Approximate values from a learned model for real and hypothetical materials (not simulated directly)

Calculations on amorphous hafnium zinc oxynitride (Hf0.95Zn0.05O0.78N0.78) with ML-r2SCAN with HSE06's shift (remark: a learned potential made the glass; this method failed a lab check) yield a predicted Tauc gap of 3.2 eV.